These calculated values have been blurred a little, so none is exact.

For Zr on Si's site next to a vacancy of Si in α-quartz SiO2 (P3221) (remark: Zr_Si–v_Si can rearrange into a lower defect), we find the approximate HSE pair binding energy (positive means attraction) for neutral pair from neutral constituents to be 2.21 eV.
The approximate HSE pair binding energy (positive means attraction) for neutral pair from neutral constituents for Cu_i–S_O in α-quartz SiO2 is 0.96 eV.
Our approximate HSE estimate of the pair binding energy (positive means attraction) for neutral pair from neutral constituents for C on Si's site next to C on Si's site in 3C-SiC (F-43m) is about 0.20 eV.
Estimated pair binding energy (positive means attraction) for neutral pair from neutral constituents for Si on Hf's site next to Si on Hf's site in HfO2 (Pca21) (approximate HSE): 1.2 eV.
The approximate HSE prediction for the pair binding energy (positive means attraction) for neutral pair from neutral constituents of Ge_Zr–F_O in baddeleyite (ZrO2) is about 1.3 eV.
The table lists the approximate HSE pair binding energy (positive means attraction) for neutral pair from neutral constituents for B_Ge–As_Ge in diamond-cubic Ge (Fd-3m, #227) as about 0.1 eV.
Entry for P_Si–C_Si in zinc-blende Si0.5Ge0.5 (atomically ordered alloy) (remark: C_Si–P_Si(+1) can rearrange into a lower defect; C_Si(0) can rearrange into a lower defect; P_Si(+1) can rearrange into a lower defect): approximate HSE pair binding energy (positive means attraction) for neutral pair from neutral constituents = -0.09 eV.
